Surrogate-model predictions

ML-estimated r2SCAN+rVV10 run on hexagonal AuSn(0001)/monoclinic Cu2SiS3(010) (remark: this method failed a lab check: work of separation) finished: work of interfacial separation = 1.04 J m-2